Approximate values from a learned model for known or invented materials (not simulated directly).

formula & symmetry & functional & result \\
\hline
CoSi–β-Ga2O3(100) interface & - & ML-r2SCAN & interface energy 1.67 J/m² \\
Cl2H29Na5O24 & P-1, No. 2 & ML-r²SCAN+rVV10 & bulk modulus 23.9 GPa \\